| Formula | Space group | System | Method | Remark | Result |
|---|---|---|---|---|---|
| Al4As2GeK2Sn | P-1 | - | ML-DFT (r2SCAN) | without LO-TO splitting | ω_max(Γ) 362 cm^-1 |
| Ge2O13Sn3Sr3 | P-62m | - | ML-hybrid DFT (HSE06) | - | predicted energy band gap 4.10 eV |
| bismuth aluminum oxide (BiAlO3) | R3c | Zn replacing O | ML-hybrid DFT (HSE06) | further charges may be stable | (0/+) level relative to the valence band maximum 3.19 eV |
| ScGa3(BO3)4 | P1 | - | ML-r2SCAN+rVV10, averaged at 300 K | - | average effective mass of holes 4.4 mₑ |
| cubic Au(111) contact to TlPO4(100) [I4_1/amd] | - | - | ML-r2SCAN+rVV10 with HSE06 band edges | this method failed a lab check | Schottky barrier height for electrons 0.43 eV |
| RuB2/GaN(000-1) Schottky junction | - | - | ML-r2SCAN with HSE06 band edges | this method failed a lab check | Schottky barrier height for electrons 0.28 eV |
| Y8Si5Ge15Rh12 | Pm | Rh and Si on each other's sites, charge: 0 | ML-DFT (r2SCAN) | - | ΔE for site exchange of a nearby atom pair 1.35 eV |
| intermetallic Ru8CuAl | P6_3/m | - | ML-DFT (r2SCAN) | - | E_f 0.01 eV per atom |
| intermetallic Hf2In5 (100) surface | P4/mbm | - | ML-r2SCAN+rVV10 | - | workfunction 4.30 eV |
| scandium zirconium niobium nitride (Sc2ZrNbN4) | P2/m | (111)-oriented surface | ML-DFT (r2SCAN) | - | surface energy γ 1.50 J m⁻² |
| Ir(111)/TaN-terminated Ta2N(11−21) | - | - | ML-r2SCAN+rVV10 | this method failed a lab check | work of separation 5.25 J m⁻² |
| amorphous Ta56Si44 oxide | - | - | an ML model of a learned potential | - | mass density (ρ) 4.76 g/cm3 |
| amorphous W90B6P4 | - | - | ML-DFT (r2SCAN) | a learned potential made the glass | formation energy E_f 0.32 eV per atom |
| Ni2In/3C-SiC(001) Schottky junction | - | - | ML-r2SCAN with HSE06 band edges | this method failed a lab check | Schottky barrier height for electrons 0.70 eV |
| intermetallic Al4Co3Au | Pmm2 | - | ML-DFT (r2SCAN) | - | bare plasma frequency ω_pl 3.28 eV |
| GaP0.5625Sb0.4375/In0.4375Al0.375Ga0.1875As0.75Sb0.25 heterostructure grown on In0.5625Al0.4375P(001) | - | - | ML-HSE06 with spin–orbit coupling | this method failed a lab check | electron barrier from GaP0.5625Sb0.4375 into In0.4375Al0.375Ga0.1875As0.75Sb0.25 -0.33 eV |
| titanium silicide (Ti2Si3) | Pmmn | (011)-oriented surface | ML-DFT (r2SCAN) | - | workfunction 4.47 eV |
| barium tin oxide (Ba3SnO4) | Cmm2 | - | ML-DFT (r2SCAN) | - | shear modulus of elasticity 25.6 GPa |
| MgSe/Zn0.375Mg0.625Se heterostructure grown on InP(001) | - | - | ML-HSE06 with spin–orbit coupling | this method failed a lab check | hole barrier from MgSe into Zn0.375Mg0.625Se -0.38 eV |
| intermetallic Zn5Fe2CuNi12 | P4/mmm | - | ML-hybrid DFT (HSE06) | - | predicted energy band gap 0.00 eV |
| bilayer PdPS | - | - | ML-r2SCAN+rVV10 | this method failed a lab check | work of separation 0.440 J m⁻² |
| Ca2N/AlAs(001) Schottky junction | - | - | ML-DFT (r2SCAN) | - | energy per unit interface area -0.47 J m⁻² |
| Hf2Co9Ge | P4/mmm | - | ML-DFT (r2SCAN) | - | bulk modulus K 176 GPa |
| GeHfS5Se | P-1 | - | ML-r2SCAN+rVV10 | without LO-TO splitting | ω_max(Γ) 469 cm^-1 |